Machine-learning estimates, not calculations

Within ML-predicted DFT-HSE06, tin replacing hafnium adjacent to titanium replacing hafnium in hafnia (HfO₂) (#29) (remark: shallow levels aren't counted) is found to have a (−/3−) defect level above the top of the valence band of 4.73 eV.
Silicon on the carbon site adjacent to interstitial lithium in 4H-silicon carbide was studied in surrogate DFT-HSE06 (remark: shallow levels aren't counted), where its (+/−) defect level above the top of the valence band equals 3.02 eV.